# Learned estimates of DFT results for materials that may not exist (not calculations)

[ML-DFT (r2SCAN)] monoclinic SrAl2TeO6 (space group C2/c), at a temperature of 300 K: κ_lat without phonon-isotope scattering = 6 W/mK
[ML-r2SCAN+U] Gd2Ti2V2Ga3CuO17 (space group P-4), at 300 K: κ_lat without phonon-isotope scattering = 2.7 W/mK